Machine-learning estimates, not calculations

Crystal & Functional & Remark & Work of separation [J/m²] \\
\hline
film of rhombohedral ZnSnF6(01-12) on rhombohedral ZnPtF6(01-12) & estimated r2SCAN+rVV10 & - & 1.01 \\
film of cubic Cu3Au(100) on Pu2C3-type Y2C3(100) & estimated r2SCAN+rVV10 & - & 2.16 \\
Sr(111) on BeAl2O4(101) & estimated r2SCAN+rVV10 & this method failed a lab check: a work of adhesion's change between two substrates & 1.36 \\
film of tetragonal V3B2(201) on α-Al(100) & estimated r2SCAN+rVV10 & - & 3.68 \\